# Machine-learning estimates (not simulated directly)

| crystal | symmetry | system | method | remark | result |
|---|---|---|---|---|---|
| Cu2BaSnSe4 | I-42m | Cu on Ba's site, in the growth that favours it most | ML-r²SCAN with HSE06 band edges | further charges may be stable | E_form (EF at midgap) 1.07 eV |
| Fr6CaI8 | No. 148 | - | ML-r²SCAN+rVV10 | - | valence-band hole effective mass 6.9 m₀ |